Surrogate-model predictions for possibly hypothetical materials:

When tetragonal Pt₆GaGe (I4̄2m, tetragonal) is calculated with ML-DFT (r2SCAN), the plasma energy ħω_p is 3.0 eV.